# Machine-learning estimates for possibly hypothetical materials

Task: estimate the ML-DD-RSH-CAM with spin-orbit coupling result for Sr4P2O [No. 139].
Answer: estimated band gap 2.3 eV

Q: What does ML-HSE06+SOC give for the junction between Al0.375Ga0.625As0.6875P0.3125 and Al0.375Ga0.625As0.75P0.25, (110) orientation, at the in-plane lattice constant of GaAs (remark: this method failed a lab check)?
A: The electron barrier from the first layer into the second is 0.0 eV.

Q: What does ML-PBEsol give for HoRh6GeSi3 [No. 187]?
A: The bulk modulus is 220 GPa.

Task: estimate the ML-r2SCAN result for Mg4Ge2Ag [No. 166].
Answer: bulk modulus 58 GPa